These calculated values have been blurred a little, so none is exact.

We report the approximate HSE06 migration barrier in the (0 0 1) plane for Zn_i diffusion in hexagonal La2O3 (P-3m1, doubly positive) (remark: The lowest form's or the saddle's largest moves, in the smaller cell and then in HSE06, add up to over 0.8 Å, so HSE06's value is less sure) as 0.17 eV.
Question: For Ru migration by the interstitial mechanism in ZnTe (F-43m, zinc-blende, charge 0, unpaired electrons: 2) (remark: The search reached its limit of time before it had tried every likely hop, so a lower path is likelier than usual), what is the 3D migration barrier in approximate HSE06? Answer: about 1.04 eV.
We consider Ti_i diffusion in diamond-cubic Ge (Fd-3m, doubly positive, unpaired electrons: 2), for which the approximate r2SCAN 3D migration barrier is about 1.4 eV.
The short answer is that the approximate HSE06 3D migration barrier for diffusion of the Cl_O-V_O complex in zircon-type HfSiO4 (I41/amd, triply positive) is 3.52 eV.
In approximate HSE06, the barrier to migration in the [0 0 1] direction associated with W_i diffusion in ordered ferroelectric Hf0.5Zr0.5O2 (Pc, doubly positive) is about 2.94 eV.
